Estimates from a network trained on simulations for possibly hypothetical materials

Bi0.5Y0.5InO3/Sr0.5Ba0.5TiO3 heterostructure on a (001) BaTi0.25Ge0.75O3 substrate
functional: an ML model of a dielectric-dependent hybrid with spin–orbit coupling
remark: this method failed a lab check
valence band discontinuity ΔEv (positive if higher in Y0.5Bi0.5InO3): 0.64 eV

β-In0.5Al1.5O3/β-Al0.25In0.5Ga1.25O3 heterostructure on a (−201) β-Al0.25Ga1.75O3 substrate
functional: an ML model of a dielectric-dependent hybrid with spin–orbit coupling
remark: this method failed a lab check
valence band discontinuity ΔEv (positive if higher in β-Al1.5In0.5O3): -0.43 eV

BaTiO3/LaY0.5Al0.5O3 heterostructure on a (001) KTa0.75Nb0.25O3 substrate
functional: an ML model of a dielectric-dependent hybrid with spin–orbit coupling
remark: this method failed a lab check
valence band discontinuity ΔEv (positive if higher in BaTiO3): 0.33 eV

Ca0.5Pb0.5Zr0.25Hf0.75O3/La0.5Bi0.5Sc0.5Lu0.5O3 heterostructure on a (001) SrZrO3 substrate
functional: an ML model of a dielectric-dependent hybrid with spin–orbit coupling
remark: this method failed a lab check
valence band discontinuity ΔEv (positive if higher in Ca0.5Pb0.5Zr0.25Hf0.75O3): 0.20 eV

β-Ga2O3/β-Ga0.5Al1.5O3 heterostructure on a (010) β-Al1.5In0.25Ga0.25O3 substrate
functional: an ML model of a dielectric-dependent hybrid with spin–orbit coupling
remark: this method failed a lab check
valence band discontinuity ΔEv (positive if higher in β-Ga2O3): 0.15 eV

β-Ga0.75Al1.25O3/β-Ga2O3 heterostructure on a (−201) β-Al1.5In0.5O3 substrate
functional: an ML model of a dielectric-dependent hybrid with spin–orbit coupling
remark: this method failed a lab check
valence band discontinuity ΔEv (positive if higher in β-Al1.25Ga0.75O3): -0.27 eV

NaSbO3/Sr0.5Ca0.5SnO3 on GdScO3(001)
functional: an ML model of a dielectric-dependent hybrid with spin–orbit coupling
remark: this method failed a lab check
valence band discontinuity ΔEv (positive if higher in NaSbO3): 0.02 eV

PbGe0.5Zr0.5O3/Ba0.5Ca0.5Sn0.75Ti0.25O3 heterostructure on a (001) La0.5Y0.5Ga0.75In0.25O3 substrate
functional: an ML model of a dielectric-dependent hybrid with spin–orbit coupling
remark: this method failed a lab check
valence band discontinuity ΔEv (positive if higher in PbZr0.5Ge0.5O3): 1.34 eV